Task: estimate the ML-r2SCAN+rVV10 result for a-Sn0.45Ge0.41Al0.14O1.93 (remark: a learned potential made the glass).
Answer: modulus of elasticity in tension 102 GPa

Task: estimate the ML-r2SCAN+rVV10 result for amorphous Y97C3 at 2.644 g/cm³ (remark: a learned potential made the glass).
Answer: modulus of elasticity in tension 57 GPa

Q: What does ML-r2SCAN+rVV10 give for a-Fe0.07Ge0.07S0.86 (remark: a learned potential made the glass)?
A: The modulus of elasticity in tension is 12.6 GPa.

Task: estimate the ML-r2SCAN+rVV10 result for a-Si-H-N (21 at.% H and 19 at.% N, balance Si, 2.503 g/cc) (remark: a learned potential made the glass).
Answer: modulus of elasticity in tension 128 GPa

Task: estimate the ML-r2SCAN+rVV10 result for a-Zn0.4In0.28Ga0.16Si0.16O1.38 (remark: a learned potential made the glass).
Answer: modulus of elasticity in tension 94 GPa

Task: estimate the ML-r2SCAN+rVV10 result for amorphous hafnium aluminum oxynitride (Al/(Hf+Al) = 0.26, N/(N+O) = 0.77) (remark: a learned potential made the glass).
Answer: modulus of elasticity in tension 175 GPa

Q: What does ML-r2SCAN give for Fe0.7Co0.06Si0.24 metallic glass (remark: a learned potential made the glass; the modulus is about 15% above a fully relaxed glass's)?
A: The modulus of elasticity in tension is 163 GPa.

Q: What does ML-r2SCAN+rVV10 give for a-Si-H (11 at.% H, balance Si, 2.280 g/cc) (remark: a learned potential made the glass)?
A: The modulus of elasticity in tension is 107 GPa.

Q: What does ML-r2SCAN+rVV10 give for a-P0.35Zr0.35Si0.3O2.175 (remark: a learned potential made the glass)?
A: The modulus of elasticity in tension is 69 GPa.

Q: What does ML-r2SCAN+rVV10 give for a-Pb0.36Ti0.29W0.19Sn0.16O1.83 (remark: a learned potential made the glass)?
A: The modulus of elasticity in tension is 53 GPa.

Q: What does ML-r2SCAN+rVV10 give for a-Ta0.52Sn0.2Ba0.15Y0.13O2.045 (remark: a learned potential made the glass)?
A: The modulus of elasticity in tension is 89 GPa.

Task: estimate the ML-r2SCAN+rVV10 result for a-Hf0.47Sr0.32La0.14Nb0.07O1.645 (remark: a learned potential made the glass).
Answer: modulus of elasticity in tension 90 GPa